Rough figures, taken from calculations and perturbed at random

formula	space group	case	theory	remark	result
rutile germanium(IV) oxide	-	germanium-vacancy-assisted migration of germanium-site zirconium, q=-4	approximate r2SCAN meta-GGA	-	ΔE_m ([1 1 0] direction) 3.27 eV
4H-carborundum	-	interstitial platinum (Pt(i)) diffusion, q=+2	approximate r2SCAN meta-GGA	-	migration energy in the (0 0 1) plane 1.6 eV
diamond-cubic elemental silicon	-	interstitial silver (Ag(i)) diffusion, q=+1	approximate r2SCAN meta-GGA	-	migration barrier for 3D percolation 0.12 eV
ZnTe	F-43m	vanadium migration by the interstitial mechanism, zinc-blende, charge +2, unpaired electrons: 3	approximate HSE06 hybrid DFT	The search reached its limit of time before it had tried every likely hop, so a lower path is likelier than usual	migration barrier for 3D percolation 1.7 eV
AlN	P63mc	O migration by the vacancy mechanism, wurtzite, on N's site, paired with a vacancy of N, charge +2	approximate HSE06 hybrid DFT	The guest and the vacancy have formal charges of one sign, so they may repel, and be kept together only by the definition	migration energy in the (0 0 1) plane 4.59 eV
rutile titanium(IV) oxide	-	interstitial chlorine (Cl(i)) diffusion, q=+1	approximate r2SCAN meta-GGA	-	ΔE_m ([0 0 1] direction) 0.45 eV
diamond-cubic germanium	-	interstitial beryllium (Be(i)) diffusion, q=+2	approximate HSE06 hybrid DFT	-	migration barrier for 3D percolation 0.12 eV
zinc-blende gallium monophosphide	-	interstitial nitrogen (N(i)) diffusion, q=-1	approximate r2SCAN meta-GGA	-	migration barrier for 3D percolation 1.77 eV
hexagonal boron nitride	-	interstitial silver (Ag(i)) diffusion, q=0, unpaired electrons: 1	approximate r2SCAN meta-GGA	-	migration energy in the (0 0 1) plane 0.05 eV
zinc-blende gallium monoarsenide	-	interstitial lithium (Li(i)) diffusion, q=+1	approximate r2SCAN meta-GGA	-	migration barrier for 3D percolation 0.46 eV
wurtzite gallium mononitride	-	interstitial antimony (Sb(i)) diffusion, q=-1	approximate r2SCAN meta-GGA	In r2SCAN a form with the displaced host atom further from the guest, or the host further rearranged, lies up to 0.3 eV below the lowest compact form	migration energy in the (0 0 1) plane 1.92 eV
zinc-blende gallium(III) antimonide	-	interstitial hydrogen (H(i)) diffusion, q=+1	approximate r2SCAN meta-GGA	-	migration barrier for 3D percolation 0.23 eV